{"formula": "tetragonal Zr₃GeO₈(001) on cubic Rb₂O(100)", "xc": "ML-r2SCAN+rVV10", "remark": "this method failed a lab check", "work of separation W_sep [J/m²]": 0.37}
{"formula": "In₃Ca–a-ZrO₂ interface", "xc": "ML-r2SCAN meta-GGA", "remark": "a learned potential made the glass; this method failed a lab check", "eWF [eV]": 3.60}